ML-DFT (r2SCAN) predicts that IrCu4P4 (P1) has a color coordinate L* of 73.2. ML-DFT (r2SCAN) predicts that the yttrium gold calcium sulfide Y6AuCa2S3 (C2/m) has a universal anisotropy index (5G_V/G_R + K_V/K_R − 6) of 0.72. ML-DFT (r2SCAN) predicts that the copper bismuth boride Cu2BiB2 (Cmcm) has a lowest plasma frequency ω_p of 2.54 eV. ML-DFT (r2SCAN) gives V4Fe3Ru2 intermetallic (P-3m1) a minimum unscreened plasma energy over polarizations of 2.91 eV. ML-r²SCAN + SOC predicts that the francium telluride Fr2Te (R-3m) has a hole-band spin splitting of 0.00 meV. ML-r²SCAN+rVV10 predicts that the sodium yttrium tantalum boride NaY3TaB5 (P3c1) has a V/N of 16.1 Å³ per atom. ML-DFT (r2SCAN) gives Ba4Mg(SN2)4F2 (P2_1/c) an ionic part of the relative permittivity of 6.6. ML-DFT (r2SCAN) predicts that the (110) surface of Ag2BeGeS4 (I-4) has a tensile surface stress τ averaged over in-plane directions of 0.55 N/m.